Compound & Space group & System & Method & Work function φ [eV] \\
\hline
tetragonal LiSc₁₂Ta₅Ti₂O₂(110) surface & P4̄2m & - & ML-r2SCAN+rVV10 & 3.37 \\
Pd4Ag3H3 & R-3m & (0001) surface & ML-r2SCAN+rVV10 & 4.92 \\